Output of a DFT surrogate for materials that may not exist (not first-principles results).

1. (310) Zr2Ni surface (I4/mcm): ML-DFT-r2SCAN surface energy 1.93 J/m²
2. (110) Nb2Sn surface (I4/mmm): ML-DFT-r2SCAN surface energy 1.69 J/m²
3. (10-1) Hf2GeAl surface (P2): ML-DFT-r2SCAN surface energy 1.80 J/m²
4. (10-14) Ba6Pt5C surface (R-3c): ML-DFT-r2SCAN surface energy 0.51 J/m²
5. (102) SrSnAsP surface (I212121): ML-r2SCAN+rVV10 surface energy 0.70 J/m²
6. (20-1) CaGaAlSi surface (C2/m): ML-DFT-r2SCAN surface energy 0.76 J/m²
7. (010) CaZn2O3 surface (Cc): ML-DFT-r2SCAN surface energy 0.93 J/m²
8. (201) Rb2TiTeO2 surface (Cmcm): ML-r2SCAN+rVV10 surface energy 0.41 J/m²
9. (110) Mg4B3 surface (C2/c): ML-DFT-r2SCAN surface energy 1.02 J/m²
10. Re3N2 (C2/m), (001) surface: ML-DFT-r2SCAN surface energy 1.45 J/m²
11. (100) ZrTiSi surface (Pnma): ML-DFT-r2SCAN surface energy 2.30 J/m²
12. (0001) Ba10Al3Ge7 surface (P63/mcm): ML-DFT-r2SCAN surface energy 0.49 J/m²
13. La2PbTe (P4/mmm), (103) surface: ML-DFT-r2SCAN surface energy 0.60 J/m²
14. Y2MoN3 (Pm), (001) surface: ML-DFT-r2SCAN surface energy 1.46 J/m²
15. (11-20) Cs2Rb3LiTa2O8 surface (R3): ML-DFT-r2SCAN surface energy 0.28 J/m²
16. (001) K3Ga3Bi2Pt4Au surface (I4/mmm): ML-r2SCAN+rVV10 surface energy 0.27 J/m²
17. (112) Rb3CdH5 surface (I4/mcm): ML-DFT-PBEsol surface energy 0.23 J/m²
18. (001) In2AsTe surface (P4/mmm): ML-r2SCAN+rVV10 surface energy 0.48 J/m²
19. (0001) NdCuGe surface (P63/mmc): ML-DFT-r2SCAN surface energy 1.50 J/m²
20. (100) Ca25In3Ga6CuIr2 surface (P4/mmm): ML-DFT-r2SCAN surface energy 0.67 J/m²
21. (201) Na4WO5 surface (C2/c): ML-DFT-r2SCAN surface energy 0.59 J/m²
22. (010) Rb4Sc14Se14S7 surface (C2/m): ML-DFT-r2SCAN surface energy 0.45 J/m²
23. (111) Ba2AgSb surface (Amm2): ML-r2SCAN+rVV10 surface energy 0.56 J/m²
24. SbCa2Ga6 (C2/m), (40-1) surface: ML-r2SCAN+rVV10 surface energy 0.75 J/m²